Crystal	Symmetry	Theory	Remark	Size of the spin polarisation at Fermi level [%]
CaLa12Y3Ir2	C2221	ML-r2SCAN	-	3
Nb3Re3Si2Ag2	Pm	ML-r2SCAN	-	2
Ba6IrTa2	Pnnm	ML-r2SCAN	-	3
Hf12V8Mo3WO12	Pm	ML-r2SCAN	-	1
V2CoIn	Fm-3m	ML-r2SCAN	-	21
MnFe5V4	Pmmm	ML-r2SCAN	-	27
NdScNi	Pnma	ML-r2SCAN	4f moments left out	3
Co3Ni2In8	R-3m	ML-r2SCAN	-	1
MnCu8RuN8	Cm	ML-r2SCAN	-	1
Mn2Al2BOs8Rh3	P63mc	ML-r2SCAN	-	0
Mn2SnRu14C2	Fmmm	ML-r2SCAN	-	0
CaCu2Ga2	I4/mmm	ML-r2SCAN	-	5